Rough figures, taken from calculations and perturbed at random

According to approximate hybrid DFT (HSE06), a vacancy–C defect pair (v_{Ge}–C_{Si}) in zinc-blende Si0.5Ge0.5 in F-43m, #216 (an ordered alloy) (remark: C_Si–v_Ge(-1) can rearrange into a lower defect; C_Si–v_Ge(-2) can rearrange into a lower defect) has a trap level Et − Ev (-1/-2) of 0.72 eV.

According to approximate hybrid DFT (HSE06), Ga on As's site next to Zn on Ga's site in zinc-blende GaAs in F-43m has a binding energy for (Ga_{As}-Zn_{Ga})⁰ from Ga_{As}⁺¹ + Zn_{Ga}⁻¹ (isolated defects minus complex) of 0.82 eV.

At the approximate hybrid DFT (HSE06) level, Al on Ga's site next to interstitial F in InGaZnO4 in P2/m (an ordered alloy) (remark: Al_Ga–F_i can rearrange into a lower defect; F_i can rearrange into a lower defect) shows a binding energy for Fermi level in the middle of the gap (isolated defects minus complex) of 0.58 eV.

At the approximate hybrid DFT (HSE06) level, Ca on Zr's site next to Si on Zr's site in monoclinic ZrO2 in P21/c (remark: the host may rearrange around Ca_Zr–Si_Zr(0); the host may rearrange around Ca_Zr(0)) shows a binding energy for neutral pair from neutral constituents (isolated defects minus complex) of 1.27 eV.

According to approximate hybrid DFT (HSE06), N on O's site in hexagonal La2O3 in P-3m1 (remark: the host may rearrange around N_O(+7); N_O(+7) may not be converged; the host may rearrange around N_O(+5); N_O(+5) may not be converged) has a trap level Et − Ev (+7/+5) of 0.79 eV.

At the approximate hybrid DFT (HSE06) level, a Mg–Be defect pair (Mg_{Ga}–Be_{Ga}) in hexagonal GaN shows a binding energy for Fermi level at the conduction band minimum (isolated defects minus complex) of -0.4 eV.

At the approximate hybrid DFT (HSE06) level, a H–Cl defect pair (H_{i}–Cl_{Se}) in 2H-WSe2 in P63/mmc, #194 shows a binding energy for (Cl_{Se}-H_{i})⁰ from Cl_{Se}⁰ + H_{i}⁰ (isolated defects minus complex) of 1.15 eV.

According to approximate hybrid DFT (HSE06), a vacancy–Ti defect pair (v_{Mg}–Ti_{Mg}) in cubic MgO (magnesium oxide) in Fm-3m, #225 has a binding energy for (Ti_{Mg}-v_{Mg})⁰ from Ti_{Mg}⁺² + v_{Mg}⁻² (isolated defects minus complex) of 1.94 eV.

According to approximate hybrid DFT (HSE06), a S–Li defect pair (S_{N}–Li_{Al}) in wurtzite AlN has a binding energy for neutral pair from neutral constituents (isolated defects minus complex) of 5.94 eV.

At the approximate hybrid DFT (HSE06) level, In on Sn's site next to K on Sn's site in alpha-SnO in P4/nmm shows a binding energy for neutral pair from neutral constituents (isolated defects minus complex) of 0.15 eV.

According to approximate hybrid DFT (HSE06), a Cd–Cd defect pair (Cd_{In}–Cd_{In}) in cubic InP in F-43m, #216 has a trap level Et − Ev (-1/-2) of 0.26 eV.

At the approximate hybrid DFT (HSE06) level, a Sc–Sc defect pair (Sc_{Si}–Sc_{Si}) in 4H-SiC (remark: at or just beyond a band edge in HSE06) shows a trap level Et − Ev (+1/0) of -0.11 eV.

According to approximate hybrid DFT (HSE06), C on O's site next to Mg on Ga's site in beta-Ga2O3 in C2/m has a binding energy for (C_{O}-Mg_{Ga})⁻² from C_{O}⁻¹ + Mg_{Ga}⁻¹ (isolated defects minus complex) of -0.84 eV.

At the approximate hybrid DFT (HSE06) level, a Sc–Mg defect pair (Sc_{Hf}–Mg_{Hf}) in o-HfO2 in Pca21, #29 (remark: the host may rearrange around Mg_Hf(0)) shows a binding energy for (Mg_{Hf}-Sc_{Hf})⁻¹ from Mg_{Hf}⁰ + Sc_{Hf}⁻¹ (isolated defects minus complex) of 1.1 eV.

According to approximate hybrid DFT (HSE06), a vacancy–F defect pair (v_{O}–F_{O}) in bixbyite Sc2O3 has a trap level Et − Ev (+3/+2) of 3.2 eV.

At the approximate DFT (r2SCAN) level, In_{i} diffusion in tetragonal GeO2 in P42/mnm, #136 (rutile, q=+3) (remark: In r2SCAN a form with the displaced host atom further from the guest, or the host further rearranged, lies up to 0.5 eV below the lowest compact form) shows a migration energy along [0 0 1] of 0.42 eV.

According to approximate hybrid DFT (HSE06), Be on B's site next to a vacancy of B in h-BN in P63/mmc (remark: Be_B–v_B(0) can rearrange into a lower defect; Be_B–v_B(0) has rearranged away from the named sites; Be_B–v_B can rearrange into a lower defect) has a trap depth Ec − Et (0/-1) of 3.34 eV.

At the approximate hybrid DFT (HSE06) level, N_{i} diffusion in tetragonal TiO2 (titanium oxide) in I41/amd, #141 (anatase, q=+3) shows a migration barrier in all three dimensions of 2.24 eV.

At the approximate hybrid DFT (HSE06) level, Ge_{i} diffusion in rhombohedral LaAlO3 (lanthanum aluminum oxide) in R-3c, #167 (rhombohedral, q=0) (remark: r2SCAN's barrier changed by -0.39 eV from the smaller supercell to the larger, so it may not be converged in the cell's size) shows a migration barrier in all three dimensions of 1.81 eV.

At the approximate hybrid DFT (HSE06) level, a Zr–F defect pair (Zr_{Si}–F_{O}) in α-quartz SiO2 in P3221, #154 (remark: the host may rearrange around F_O(0)) shows a binding energy for neutral pair from neutral constituents (isolated defects minus complex) of 0.88 eV.

According to approximate hybrid DFT (HSE06), Zr on Y's site next to interstitial H in cubic Y2O3 in Ia-3 has a trap level Et − Ev (+2/0) of 3.18 eV.

According to approximate hybrid DFT (HSE06), Sb on Sn's site next to Sb on Sn's site in rutile SnO2 in P42/mnm has a binding energy for Fermi level at the valence band maximum (isolated defects minus complex) of -0.3 eV.

According to approximate DFT (r2SCAN), Be-vacancy-assisted migration of Be-site Mg in hexagonal BeO (beryllium oxide) in P63mc, #186 (wurtzite, q=-2) has a migration energy for two-dimensional diffusion in the (0 0 1) plane of 2.03 eV.

At the approximate DFT (r2SCAN) level, Al-vacancy-assisted migration of Al-site In in cubic Al in Fm-3m, #225 (fcc) shows a migration barrier in all three dimensions of 1.83 eV.

At the approximate hybrid DFT (HSE06) level, a Hf–Al defect pair (Hf_{Si}–Al_{Si}) in beta-Si3N4 in P63/m, #176 (remark: some electrons of Al_Si–Hf_Si(-3) may be the host's own; some electrons of Hf_Si(-2) may be the host's own) shows a binding energy for (Al_{Si}-Hf_{Si})⁻³ from Al_{Si}⁻¹ + Hf_{Si}⁻² (isolated defects minus complex) of -0.95 eV.

According to approximate hybrid DFT (HSE06), a Sn–Al defect pair (Sn_{Ge}–Al_{Ge}) in diamond-cubic Ge in Fd-3m, #227 has a binding energy for neutral pair from neutral constituents (isolated defects minus complex) of 0.08 eV.

According to approximate hybrid DFT (HSE06), a H–vacancy defect pair (H_{i}–v_{S}) in molybdenite (MoS2) in P63/mmc, #194 has a binding energy for (v_{S}-H_{i})⁻¹ from v_{S}⁻¹ + H_{i}⁰ (isolated defects minus complex) of 2.16 eV.

At the approximate hybrid DFT (HSE06) level, a vacancy–Mg defect pair (v_{In}–Mg_{In}) in c-In2O3 shows a trap level Et − Ev (-1/-3) of 2.73 eV.

According to approximate hybrid DFT (HSE06), a vacancy of As next to a vacancy of Ga in CuAu-I ordered InGaAs2 in P-4m2 (an ordered alloy) (remark: v_Ga can rearrange into a lower defect) has a binding energy for Fermi level at the valence band maximum (isolated defects minus complex) of 2.02 eV.

At the approximate DFT (r2SCAN) level, O-vacancy-assisted migration of O-site N in cubic Y3Al5O12 (yttrium aluminum oxide) in Ia-3d, #230 (garnet, q=-1) (remark: At the highest saddle the closed shell isn't the lowest electronic state) shows a migration energy along [1 -1 -1] of 3.7 eV.

At the approximate hybrid DFT (HSE06) level, a H–C defect pair (H_{i}–C_{As}) in zinc-blende AlAs in F-43m, #216 shows a binding energy for (C_{As}-H_{i})⁻² from C_{As}⁻¹ + H_{i}⁻¹ (isolated defects minus complex) of -0.25 eV.

According to approximate hybrid DFT (HSE06), Si on Sb's site next to Zn on Ga's site in zinc-blende GaSb in F-43m has a binding energy for neutral pair from neutral constituents (isolated defects minus complex) of -0.67 eV.